Learned estimates of DFT results for possibly hypothetical materials.

Formula	Space group	Theory	Predicted energy band gap [eV]
CsAs3O8	P-3	ML-hybrid DFT (HSE06)	4.55
Hg2TeS4	I4/m	ML-evGW0	1.93